# Output of a DFT surrogate for real and hypothetical materials (not simulated directly)

wurtzite-stannite Cu₂S₄SiZn, Co replacing Cu; ML-HSE06 hybrid DFT (remark: further charges may be stable); donor level (+/0) above E_v 1.2 eV
Y3ONS2 (C2/m), C on O's site; ML-HSE06 hybrid DFT (remark: further charges may be stable); donor level (+/0) above E_v 1.6 eV
As₂BeSn (I4̄2d), Ho replacing Sn; ML-r2SCAN with HSE06 band edges (remark: further charges may be stable; 4f levels left out); donor level (+/0) above E_v 0.0 eV
YTaSe3S (P-1), S vacancy; ML-HSE06 hybrid DFT (remark: further charges may be stable); donor level (+/0) above E_v 1.1 eV
Li₁₄O₁₄Pb₃Rb₂ (Immm), Rb on the Li site; ML-r2SCAN with HSE06 band edges (remark: further charges may be stable); donor level (+/0) above E_v 1.1 eV
MgZnSe2 (P-4m2), Al on Mg's site; ML-DD-RSH-CAM (remark: further charges may be stable); donor level (+/0) above E_v 3.7 eV
In₂Se₁₃Tc₂W₂Zn₂ (P2₁), Br replacing Se; ML-r2SCAN+rVV10 with HSE06 band edges (remark: further charges may be stable); donor level (+/0) above E_v 1.0 eV
BaMoO4 (I41/a), F on O's site; ML-r2SCAN with HSE06 band edges (remark: further charges may be stable); donor level (+/0) above E_v 4.0 eV
Mg₂S₃Sr (P3̄m1), F replacing S; ML-HSE06 hybrid DFT (remark: further charges may be stable); donor level (+/0) above E_v 3.5 eV
BO₁₂S₃Y (C2/c), Cl replacing O; ML-HSE06 hybrid DFT (remark: further charges may be stable); donor level (+/0) above E_v 3.6 eV
Sc2TeS2 (P63mc), Te on Sc's site; ML-DD-RSH-CAM (remark: further charges may be stable); donor level (+/0) above E_v 0.7 eV
CaTiO3 (R-3), Ni on Ca's site; ML-HSE06 hybrid DFT (remark: further charges may be stable); donor level (+/0) above E_v 1.3 eV
Hg2Ge2AsP3 (C2), interstitial H; ML-r2SCAN with HSE06 band edges (remark: further charges may be stable); donor level (+/0) above E_v 0.5 eV
S₅SnY₂ (Pnma), Ba replacing Sn; ML-r2SCAN with HSE06 band edges (remark: further charges may be stable); donor level (+/0) above E_v 0.3 eV
MgO₁₀P₂Sn₂ (P2₁/c), Pt replacing O; ML-HSE06 hybrid DFT (remark: further charges may be stable); donor level (+/0) above E_v 2.4 eV
CuSe₇SiTb₃ (P6₃), Mg replacing Cu; ML-HSE06 hybrid DFT (remark: further charges may be stable; 4f levels left out); donor level (+/0) above E_v 2.3 eV